Properties predicted by machine learning for materials that may not exist (not first-principles results):

compound  symmetry  method  hole eff. mass (ab plane) [mₑ]
SrSiO4H2  I-42d  ML-r2SCAN  6.9
RbLiCdP2  I-4m2  ML-r2SCAN+rVV10  0.64
HoBiO2S  P3m1  ML-r2SCAN  0.90
Nb3SeBrCl6  P3m1  ML-r2SCAN+rVV10  8.7
Sc3FeBiSe7  P-6m2  ML-r2SCAN  4.3
Ca2ZnI6  P-3m1  ML-r2SCAN  1.57
K3Ac4TlPb4Br24  P-31c  ML-r2SCAN+rVV10  4.0
GeMo(BO3)2  R-3  ML-r2SCAN  3.7